Estimates, from a fitted model

For each compound: ML-estimated Young's modulus [GPa]; ML-estimated highest phonon frequency [cm⁻¹]; ML-estimated heat of formation [eV/atom]; ML-estimated volume per atom [Å³ per atom]; ML-estimated θ_D [kelvin]
HfCoAs | 238, 287, -0.85, 14.9, 374
Ag2Te0.98Se0.02 | 38.4, 168, -0.12, 23, 154
YGa4.1Fe7.9 | 175, 311, -0.26, 13.9, 398
Y5Cd5Sr12Fe4Ge6 | 66, 212, -0.44, 28, 236
Cd3Sn4HgBi2O15 | 147, 701, -1.54, 13.1, 355
LiP2H3Se6 | 22.8, 1648, -0.29, 21, 177
Ti7Co6 | 153, 274, -0.40, 13.5, 404
Al2B | 160, 643, -0.10, 12.5, 628
LiAlS3O6Br4 (space group Pnma) | 22.1, 1242, -1.40, 21, 201
Yb3Mn | 37.2, 155, -0.07, 31, 142
TlTeRe | 49.8, 215, 0.03, 26, 139
Si8H7OS | 29.7, 2009, -0.21, 17.0, 325
N0.98Cu0.02 | 6.2, 2380, 0.26, 17.9, 127
Ag0.65Ta0.11V0.2328Ti0.0072In | 90, 210, -0.01, 19.7, 207
VCo2 | 239, 342, -0.14, 11.6, 463
AlTaCr | 242, 406, -0.22, 14.8, 405
TiSi0.788B1.182 | 376, 742, -0.80, 10.9, 844
Tm4P2PtO13 | 161, 1060, -3.08, 12.0, 402
Ga4C | 128, 626, 0.01, 16.5, 358
OsCoSb | 188, 248, 0.03, 16.2, 292
Ti0.91W0.09C (space group Fm-3m) | 477, 677, -0.93, 10.5, 852
Co3Ni2 | 214, 281, -0.04, 11.0, 456
Ti3Si0.13Ge0.87C2 | 319, 675, -0.91, 12.2, 728
Sc4Ru7Si6 | 249, 443, -0.88, 14.8, 431